1. melt-quenched amorphous Nb12Ge4Se84 (at.%): ML-r²SCAN+rVV10 (remark: a learned potential made the glass) formation energy per atom -0.2 eV per atom
2. amorphous Mo85La9Ta6 oxide: ML-r²SCAN+rVV10 (remark: a learned potential made the glass) formation energy per atom -2.4 eV per atom
3. a-Fe84Ta5B11 (at.%): ML-r2SCAN meta-GGA (remark: a learned potential made the glass) formation energy per atom 0.1 eV per atom
4. melt-quenched amorphous As6Se80S14 (at.%): ML-r²SCAN+rVV10 (remark: a learned potential made the glass) formation energy per atom 0.1 eV per atom
5. melt-quenched amorphous Ag13As13Se74 (at.%): ML-r²SCAN+rVV10 (remark: a learned potential made the glass) formation energy per atom 0.1 eV per atom
6. a-Ir56Fe23Zr15W6 (at.%): ML-r2SCAN meta-GGA (remark: a learned potential made the glass) formation energy per atom -0.2 eV per atom
7. melt-quenched amorphous (La2O3)0.705(TiO2)0.214(Y2O3)0.08: ML-r²SCAN+rVV10 (remark: a learned potential made the glass) formation energy per atom -3.7 eV per atom
8. amorphous S31Sb28Se41: ML-r²SCAN+rVV10 (remark: a learned potential made the glass) formation energy per atom -0.1 eV per atom
9. amorphous Ca34Sb10Te44Se12: ML-r²SCAN+rVV10 (remark: a learned potential made the glass) formation energy per atom -0.9 eV per atom
10. melt-quenched amorphous (In2O3)0.573(ZnO)0.291(B2O3)0.137: ML-r²SCAN+rVV10 (remark: a learned potential made the glass) formation energy per atom -1.9 eV per atom
11. a-Ga0.45Zr0.29In0.26Ox: ML-r²SCAN+rVV10 (remark: a learned potential made the glass) formation energy per atom -2.5 eV per atom
12. melt-quenched amorphous Si0.77Al0.23O0.58N0.87: ML-r²SCAN+rVV10 (remark: a learned potential made the glass) formation energy per atom -1.8 eV per atom